However they are worded, all statements below give machine-learned estimates of the named method's results, not calculations or measurements. Some random noise has been added.

This section concerns a single Nb interstitial at the interface of Si (001) with an overlayer of Cr₃Ga (remark: an idealized interface), whose minimum segregation energy (interface minus semiconductor interior, at the most favourable site) in ML-estimated DFT-r2SCAN is -2.8 eV.
Checked the ML-estimated DFT-HSE06 binding energy (positive if they attract) (between neutral defects) for a bromine–fluorine defect pair (Br$_\text{O}$–F$_\text{i}$) in bromellite (beryllia) and got 5.4 eV.
Method: ML-estimated DFT-r2SCAN; property: relaxed separation energy per unit area; structure: Ir (111)/SrO (110) (rock salt structure) with 0.82 ML of Zr between film and substrate (remark: not checked against measurements); value: about 1.9 J/m^2.
As for C on O's site next to La on Y's site in cubic Y2O3 (Ia-3), the pair binding energy (positive if bound) for neutral defects with ML-estimated DFT-HSE06 comes out at 0.52 eV.
Using ML-estimated DFT-r2SCAN, we find that the minimum segregation energy (interface minus semiconductor interior, at the most favourable site) for Sc₃In on Si (110) with an interstitial Zn atom at the interface (remark: an idealized interface) is about -1.8 eV.
The entry for the Mn interstitial located at the Si (001)/VH₂ boundary (remark: an idealized interface) records the ML-estimated DFT-r2SCAN bulk-to-interface transfer energy (dopant energy at the best interface site minus that in the semiconductor) as -2.41 eV.
Within ML-estimated DFT-r2SCAN, the segregation energy (energy change on moving the dopant from inside the semiconductor to its most stable interface site) for the Zn-on-Si substitution at the buried interface of Re-covered Si (111) (remark: an idealized interface) comes to -1.70 eV.
In the case of Ru at an interstitial site paired with Sb substituting for W (Ru_i–Sb_W) in 2H-tungsten(IV) sulfide (P6_3/mmc, hexagonal), the binding energy (positive if they attract) (between neutral defects) from ML-estimated DFT-HSE06 is about 1.2 eV.
Property: E_bind (neutral pair from neutral constituents, isolated defects minus complex); system: Ti on Ge's site next to interstitial Cu in diamond-cubic Ge (Fd-3m); ML-estimated DFT-HSE06 value: about 0.7 eV.
